Estimated by a model fitted to DFT

compound & symmetry & case & theory & remark & result \\
\hline
zinc-blende InP & F-43m & nearest-neighbour configuration of a single Sr atom replacing In and Cd substituting for In & surrogate HSE06 & - & binding energy (positive if they attract) (Cd_In(-1) + Sr_In(+1) + h⁺ → Cd_In–Sr_In(+1)) 0.44 eV \\
monoclinic HfO2 & P21/c & As on O's site next to Y on Hf's site & ML-estimated HSE06 & - & binding energy of the pair in charge state +1 0.77 eV \\
β-Ga2O3 & - & Ta atom occupying a Ga site next to Te at an O site & ML-estimated HSE06 & shallow levels aren't counted & transition level for +6/+4 relative to the VBM 0.45 eV \\
diamond cubic Si & Fd-3m & nearest-neighbor pair of a Cr interstitial and Pt on the Si site & surrogate HSE06 & shallow levels aren't counted & transition level above valence band (+1/0) 0.36 eV \\